Estimates for ideal, clean interfaces

According to ML-r2SCAN+rVV10, barium tungstate (101) covered by Cu3Au(111) (remark: this method failed a lab check: a work of adhesion's change between two substrates) has a work of separation of 0.52 J/m².